Output of a DFT surrogate for real and hypothetical materials

With ML-DFT-r2SCAN, we obtain for Ga5Si [R32] a modulus of rigidity of 17.3 GPa. With ML-DFT-PBEsol, we obtain for HfAl2Si [I4/mmm] a modulus of rigidity of 78 GPa. With ML-DFT-r2SCAN, we obtain for SrLaLiGaO5 [Cm] a modulus of rigidity of 50 GPa. With ML-r2SCAN+U, we obtain for V2Cr2As2O13 [P21/m] a modulus of rigidity of 65 GPa.